Surrogate-model predictions

1. Fd-3m YNi2(110) deposited on P3121 AlAsO4(01-12): ML-r2SCAN+rVV10 (remark: this method failed a lab check: work of separation) interfacial work of separation 3.1 J/m^2
2. Fm-3m HfB12(111) deposited on P63/mmc Ru(10-11): ML-r2SCAN+rVV10 interfacial work of separation 5.8 J/m^2
3. R-3c Al2O3(11-23) deposited on Pna21 CdP2(100): ML-r2SCAN+rVV10 interfacial work of separation 0.8 J/m^2
4. Sr(001) in contact with Ca-terminated CaSnO3(010): ML-r2SCAN+rVV10 (remark: this method failed a lab check: a work of adhesion's change between two substrates) interfacial work of separation 1.1 J/m^2
5. P63/mmc ZrNi3(0001) deposited on Fm-3m Ag(111): ML-r2SCAN+rVV10 interfacial work of separation 2.8 J/m^2
6. W(110) in contact with CaCO3(10−14): ML-r2SCAN+rVV10 (remark: this method failed a lab check: a work of adhesion's change between two substrates) interfacial work of separation 0.9 J/m^2
7. I41/amd MoB(001) deposited on I-42m Zr3GeO8(001): ML-r2SCAN+rVV10 (remark: this method failed a lab check: work of separation) interfacial work of separation 1.5 J/m^2
8. C2/c Ba2ZnO3(001) deposited on I4/m Ga2Te5(121): ML-r2SCAN+rVV10 interfacial work of separation 1.1 J/m^2